Estimated by a model fitted to DFT

Y2O3 (Ia-3), vanadium migration by the interstitial mechanism, bixbyite, charge +1
functional: ML-estimated hybrid DFT (HSE06)
migration barrier: 1.92 eV

hexagonal lanthanum sesquioxide, V_O-mediated Br_O diffusion, q=-1
functional: estimated hybrid DFT (HSE06)
migration barrier: 2.93 eV

zinc blende boron nitride, diffusion of interstitial Ge, q=+2
functional: ML-estimated hybrid DFT (HSE06)
migration barrier: 2.4 eV

polar orthorhombic hafnium(IV) oxide, diffusion of interstitial B, q=+1
functional: surrogate hybrid DFT (HSE06)
migration barrier: 1.2 eV

tetragonal zirconium(IV) oxide, diffusion of interstitial Na, q=+1
functional: estimated DFT (r2SCAN)
migration barrier: 2.14 eV

ZnO (P63mc), Ge migration by the interstitial mechanism, wurtzite, charge 0
functional: ML-DFT (r2SCAN)
migration barrier: 0.85 eV

LiTaO3 (R3c), Fe migration by the interstitial mechanism, rhombohedral, charge +3
functional: ML-DFT (r2SCAN)
migration barrier: 2.13 eV

bulk 2H-tungsten(IV) selenide, diffusion of interstitial As, q=0
functional: ML-predicted DFT (r2SCAN)
migration barrier: 0.83 eV